Estimated by a model fitted to DFT

{"compound": "anatase TiO2", "space_group": "#141", "system": "Y_Ti-B_Ti complex", "method": "ML-HSE06", "remark": "shallow levels aren't counted", "transition level ε(0/−1) measured from the VBM [eV]": 1.29}
{"compound": "monoclinic InGaZnO4", "space_group": "#10", "system": "F_i-Co_i complex, ordered arrangement of the alloy atoms", "method": "ML-predicted HSE06", "remark": "shallow levels aren't counted", "transition level ε(+2/+1) measured from the VBM [eV]": 0.7}
{"compound": "2H-WSe2", "space_group": "P63/mmc", "system": "Be on W's site next to Fe on W's site", "method": "estimated HSE06", "remark": "shallow levels aren't counted", "transition level ε(−2/−3) measured from the VBM [eV]": 1.15}
{"compound": "zinc-blende GaAs", "space_group": "F-43m", "system": "Ba on Ga's site next to Sn on Ga's site", "method": "ML-estimated HSE06", "remark": "shallow levels aren't counted", "transition level ε(+2/+1) measured from the VBM [eV]": 0}
{"compound": "β-Si3N4", "space_group": "#176", "system": "K_i-Ga_Si complex", "method": "estimated HSE06", "remark": "shallow levels aren't counted", "transition level ε(0/−2) measured from the VBM [eV]": 5.23}
{"compound": "rhombohedral LaAlO3", "space_group": "R-3c", "system": "As on Al's site next to Se on O's site", "method": "ML-HSE06", "remark": "shallow levels aren't counted", "transition level ε(+2/0) measured from the VBM [eV]": 3.39}
{"compound": "4H-SiC", "system": "Zn_Si-S_C complex", "method": "surrogate HSE06", "remark": "shallow levels aren't counted", "transition level ε(+1/0) measured from the VBM [eV]": 0.14}
{"compound": "m-HfO2", "system": "Sc_Hf-Mo_Hf complex", "method": "ML-HSE06", "remark": "shallow levels aren't counted", "transition level ε(+1/0) measured from the VBM [eV]": 2.82}
{"compound": "zinc-blende InP", "space_group": "F-43m", "system": "C on P's site next to interstitial F", "method": "ML-estimated HSE06", "remark": "shallow levels aren't counted", "transition level ε(0/−2) measured from the VBM [eV]": 0.99}
{"compound": "beta-Ga2O3", "system": "Na_i-N_i complex", "method": "ML-estimated HSE06", "remark": "shallow levels aren't counted", "transition level ε(+2/+1) measured from the VBM [eV]": 1.96}
{"compound": "cubic diamond (C)", "system": "Br_C-Al_C complex", "method": "ML-estimated HSE06", "remark": "shallow levels aren't counted", "transition level ε(0/−1) measured from the VBM [eV]": 4.54}
{"compound": "α-quartz GeO2", "space_group": "P3121", "system": "interstitial Cl next to interstitial Ge", "method": "surrogate HSE06", "remark": "shallow levels aren't counted", "transition level ε(+1/−1) measured from the VBM [eV]": 4.87}